* SrTiO3/NaTa0.25Sb0.75O3 on LaAl0.5Sc0.5O3(001): an ML model of a dielectric-dependent hybrid + spin-orbit coupling (remark: this method failed a lab check) VBO (SrTiO3 relative to NaTa0.25Sb0.75O3) 0.94 eV
* NaCuHgZnBr6 (P222_1): ML-r2SCAN ε_∞ (r2SCAN) 3.97
* K(IF5)2(HF2) (I4/mcm): ML-r²SCANh static relative permittivity 6.07
* β-Al1.25In0.25Ga0.5O3/β-Al1.25Ga0.75O3 on β-Al0.25Ga1.75O3(010): an ML model of a dielectric-dependent hybrid + spin-orbit coupling (remark: this method failed a lab check) VBO (β-Al1.25In0.25Ga0.5O3 relative to β-Al1.25Ga0.75O3) -0.08 eV
* CdAl2S4 (Cmcm), (001) surface: ML-r²SCAN+rVV10 γ_surf 0.28 J/m2
* amorphous Ba0.9Al0.1O1.05 on GaN: ML-r²SCAN with hybrid band edges (remark: a learned potential made the glass; this method failed a lab check) conduction-band offset ΔE_c (barrier for electrons) 0.92 eV
* Y3Ni6Si2 (Im-3m): ML-r2SCAN ω_p 1.83 eV
* amorphous Si67La21B12 oxide: ML-r²SCAN+rVV10 (remark: a learned potential made the glass) density (d) 3.24 g/cm^3
* V3Sn (Pm-3n), Sn and V on each other's sites, charge: 0: ML-r2SCAN antisite pair formation energy (nearby sites) 1.67 eV
* PbTe(100)/monoclinic BiVO4(11-1) heterojunction: ML-r²SCAN+rVV10 with HSE06 band edges VBO (PbTe relative to BiVO4) 2.20 eV
* KNd(CO3)2 (Pmn2_1): ML-HSE06 (remark: 4f levels left out) estimated E_gap 6.41 eV
* a-Fe70P16Co14: ML-r2SCAN (remark: a learned potential made the glass; the modulus is about 15% above a fully relaxed glass's) Young's modulus of elasticity 150 GPa